These calculated values have been blurred a little, so none is exact

At the approximate HSE06 hybrid DFT level, Si on Hf's site next to Ti on Hf's site in monoclinic HfO2 in P21/c shows a binding energy ((Si_{Hf}–Ti_{Hf})′ formed from Si_{Hf}× + Ti_{Hf}′, positive if bound) of 0.14 eV.
According to approximate HSE06 hybrid DFT, the Sn_{Si}–Sn_{Si} complex in silicon has a binding energy (neutral defects, positive if bound) of -0.54 eV.
At the approximate HSE06 hybrid DFT level, the Fᵢ–O_{C} complex in 4H-silicon carbide shows a binding energy ((O_{C}–Fᵢ)• formed from O_{C}•• + Fᵢ′, positive if bound) of 2.96 eV.